Rough figures, taken from calculations and perturbed at random

Crystal; Symmetry; Case; Theory; Remark; Result
monoclinic ZrO2; P21/c; C on O's site next to C on O's site; approximate HSE06; a level of C_O–C_O may be missing; charge transition level (+2/+1) below the conduction band minimum 1.58 eV
wurtzite GaN; -; single Be atom replacing Ga and one Ca atom in place of a host Ga atom side by side; approximate HSE06; -; neutral-state association energy 0.95 eV
Ni; Fm-3m; vacancy-mediated cobalt diffusion, fcc, on Ni's site, paired with a vacancy of Ni; approximate r2SCAN; -; migration barrier (in all three dimensions) 1 eV
rutile SnO2; P42/mnm; Ga substituting for Sn adjacent to N on the O sublattice; approximate HSE06; "Ga_Sn–N_O(+3) has rearranged away from the named sites; N_O(+4) may not be converged; the host may rearrange around N_O(+4)"; energy gain upon Ga_Sn(-1) + N_O(+4) → Ga_Sn–N_O(+3) 4.09 eV
HfO2; Pca21; Ta_Hf-H_i pair; approximate HSE06; "some electrons of Ta_Hf–H_i(-5) may be the host's own; some electrons of Ta_Hf(-4) may be the host's own"; binding energy (positive if they attract) (Ta_Hf(-4) + H_i(-1) → Ta_Hf–H_i(-5)) -0.21 eV
β-Ga2O3; C2/m; single N atom replacing O and one Al atom in place of a host Ga atom side by side; approximate HSE06; -; energy of the +1/0 transition above the valence band top 1.63 eV
LaAlO3; R-3c; gallium migration by the interstitial mechanism, rhombohedral, charge +3; approximate r2SCAN; -; migration barrier (along [1 2 -1]) 0.9 eV
alpha-Al2O3; -; nearest-neighbor pair of a Cu_i interstitial and carbon at an oxygen site; approximate HSE06; "C_O–Cu_i(+4) may not be converged; the host may rearrange around C_O–Cu_i(+3); a level of C_O–Cu_i may be missing"; thermodynamic +4/+3 level above the valence band 1.96 eV
α-quartz SiO2; P3221; C on Si's site next to C on Si's site; approximate HSE06; "the host may rearrange around C_Si–C_Si(-2); some electrons of C_Si–C_Si(-2) may be the host's own; some electrons of C_Si(-2) may be the host's own; the host may rearrange around C_Si(-2)"; energy lowering upon pairing, C_Si(-2) + C_Si(0) → C_Si–C_Si(-2) 1.57 eV
zinc-blende SiGe; -; Si vacancy paired with an extra, interstitial H atom, an ordered alloy; approximate HSE06; -; binding energy of the -3 complex 0.9 eV
h-BN; P63/mmc; 1NN complex of N occupying one B site with the O-on-N substitution; approximate HSE06; the host may rearrange around N_B(-1); energy released by the reaction N_B(-1) + O_N(0) → N_B–O_N(-1) 4.68 eV
2H-MoS2; P63/mmc; complex of the S vacancy and substitutional N on the S site at nearest-neighbour separation; approximate HSE06; -; E(0/-1) − E_VBM 0.71 eV
SrTiO3; I4/mcm; antimony migration by the interstitial mechanism, tetragonal, charge +3; approximate r2SCAN; At the highest saddle the closed shell isn't the lowest electronic state; diffusion barrier (in all three dimensions) 1.99 eV
4H-silicon carbide; No. 186; complex of substitutional vanadium on the Si site and a C self-interstitial; approximate HSE06; -; association energy (positive if bound) for (vanadium_Si–C_i) (q = -1) formed from vanadium_Si (q = -1) + C_i (q = 0) 2.34 eV
Ta; Im-3m; Re migration by the vacancy mechanism, bcc, on Ta's site, paired with a vacancy of Ta; approximate r2SCAN; -; migration enthalpy (in all three dimensions) 2.07 eV
wurtzite ZnO; -; Al on Zn's site next to a vacancy of O; approximate HSE06; -; binding energy when E_F lies at the conduction band's bottom -1.04 eV
germanium; -; O_i interstitial beside Bi replacing a Ge atom; approximate HSE06; the host may rearrange around Bi_Ge–O_i(-1); fixed-charge binding energy (q = -1) -0.04 eV
zinc-blende CdTe; -; Li on Cd moving with a neighbouring V_Cd in the -3 charge state; approximate r2SCAN; The guest and the vacancy have formal charges of one sign, so they may repel, and be kept together only by the definition; migration barrier (in all three dimensions) 0.52 eV
silicon; -; Ga_Si-F_i pair; approximate HSE06; -; charge-conserving binding energy for Ga_Si(-1) + F_i(+1) → Ga_Si–F_i(0) 0.39 eV
SnO; P4/nmm; vanadium migration by the interstitial mechanism, tetragonal, charge +3; approximate r2SCAN meta-GGA; "The search reached its limit of time before it had tried every likely hop, so a lower path is likelier than usual; r2SCAN's barrier changed by +0.93 eV from the smaller supercell to the larger, so it may not be converged in the cell's size; The lowest form's or the saddle's largest moves, in the smaller cell and then in HSE06, add up to over 0.8 Å, so HSE06's value is less sure"; ΔEm for migration in the (0 0 1) plane 1.93 eV
zinc-blende GaSb; F-43m; silicon substituting for antimony next to an antimony vacancy; approximate HSE06; Si_Sb–v_Sb can rearrange into a lower defect; transition level above valence band (+2/0) -0.1 eV
bixbyite In2O3; Ia-3; F on O's site next to N on O's site; approximate HSE06; -; binding energy (positive if they attract) (F_O(+1) + N_O(+1) → F_O–N_O(+2)) -0.09 eV
rock-salt MgO; -; diffusing Cr interstitials carrying total charge +3, unpaired electrons: 3; approximate r2SCAN; "1 of the search's elastic bands or relaxations gave no result, which could hide a lower path; In r2SCAN a form with the displaced host atom further from the guest, or the host further rearranged, lies up to 0.8 eV below the lowest compact form"; diffusion barrier (in all three dimensions) 1.19 eV
Hf0.5Zr0.5O2 in hafnia's polar orthorhombic form, with Hf and Zr in alternate (001) planes; -; F on O's site next to Si on Hf's site; approximate HSE06; "some electrons of F_O–Si_Hf(-5) may be the host's own; F_O–Si_Hf(-5) may not be converged; some electrons of Si_Hf(-2) may be the host's own"; binding energy for E_F pinned at the conduction band's bottom 0.69 eV